Neural-network predictions for known or invented materials.

SbO2H5Cl6 (C2/c) was studied in ML-r2SCAN+rVV10, where its average speed of sound equals 1.76 km/s.
Within ML-r²SCAN, La₂Ag₄ZnSn₃ (P4̄m2, tetragonal) is found to have an intensity reflection coefficient at 633 nm of 51.8 %.
Within ML-r²SCAN, TiTaFe₄Ge₂ (P4/mmm, tetragonal) is found to have a logarithmic derivative of the magnetic moment with respect to volume of 3.36.
Ca5Cu3C3O9F10 (P63/m) (at 300 K) was studied in ML-r²SCAN, where its constant-volume volumetric heat capacity ρc_v equals 2.67 MJ/(m³ K).
Within ML-r²SCAN, ErIrGe (Pnma) is found to have a bulk modulus divided by modulus of rigidity of 2.06.
Within ML-r2SCAN with HSE06 band edges, a Ti-for-Nb substitution in corundum-type Mg₄Nb₂O₉ (in the growth environment that most promotes this defect) (remark: further charges may be stable) is found to have a defect formation energy at the valence band maximum (q = -1) of 2.41 eV.
CaMg₂F₆ (P3̄1m, trigonal) was studied in ML-r2SCAN+SOC, where its spin-orbit-induced spin splitting in the conduction band equals 0.0 meV.
Ho3Tl3Ag2PbSeS7 (R3m) was studied in ML-r2SCAN+rVV10 shifted to the HSE06 gap, where its absorption threshold for vertical transitions at α = 10 μm⁻¹ equals 2.92 eV.